Properties predicted by machine learning for materials that may not exist (not first-principles results)

Calculations on VNi6Sc in No. 187 with ML-r2SCAN yield a shear modulus of 85 GPa.

Calculations on Ca4P3 in No. 55 with ML-r2SCAN+rVV10 yield a shear modulus of 33.5 GPa.

Calculations on Ho3TaGaSiC3 in R3 with ML-r2SCAN yield a shear modulus of 81 GPa.

With ML-r2SCAN, we obtain for Ba5Zr3F22 in P21212 a shear modulus of 27.0 GPa.

With ML-r2SCAN, we obtain for Ba2Ir2Ge2Be in C2/m a shear modulus of 24.3 GPa.

With ML-r2SCAN, we obtain for YPd9In2 in P4/mmm a shear modulus of 46.3 GPa.

Calculations on Hf2NaNSe2 in No. 164 with ML-r2SCAN yield a shear modulus of 56 GPa.

With ML-r2SCAN, we obtain for GaIn2Pd4Zr in No. 123 a shear modulus of 32.9 GPa.

With ML-r2SCAN, we obtain for Ba7Si3S4O25 in No. 221 a shear modulus of 44.9 GPa.

Calculations on CoCd2AsO6 in No. 11 with ML-r2SCAN+U yield a shear modulus of 74 GPa.

Calculations on ZnMoF6 in C2/m with ML-r2SCAN+U yield a shear modulus of 19.7 GPa.

With ML-r2SCAN+U, we obtain for ordered Cs0.5K0.5Fe2P2O8 in No. 164 a shear modulus of 40.4 GPa.

With ML-r2SCAN, we obtain for ZnIrMg2 in No. 123 a shear modulus of 52 GPa.

With ML-r2SCAN, we obtain for Ni3Co10Fe2Mg4La6 in No. 65 a shear modulus of 29.6 GPa.

Calculations on Al10MgNa2O16F2 in No. 156 with ML-r2SCAN yield a shear modulus of 70 GPa.

Calculations on MnGeBr in No. 129 with ML-r2SCAN+rVV10 yield a shear modulus of 16.9 GPa.

With ML-r2SCAN, we obtain for ZrHf4N4 in No. 12 a shear modulus of 129 GPa.

Calculations on Ir5Ga5Mg2Y8 in No. 155 with ML-r2SCAN yield a shear modulus of 32.5 GPa.

Calculations on Er3Zr3Ni6Ge6P4Pd10 in P4mm with ML-r2SCAN yield a shear modulus of 62 GPa.

Calculations on Co3Ni9Sb4 in I-43d with ML-PBEsol yield a shear modulus of 52 GPa.

With ML-r2SCAN, we obtain for Mo3Ga2N6 in No. 193 a shear modulus of 155 GPa.

Calculations on GdGeSe2S in No. 2 with ML-r2SCAN+rVV10 yield a shear modulus of 21.7 GPa.

Calculations on Zr4Ir3Pt in Pm with ML-r2SCAN yield a shear modulus of 48.0 GPa.

Calculations on Ga5Ni6Mn in No. 65 with ML-r2SCAN yield a shear modulus of 53 GPa.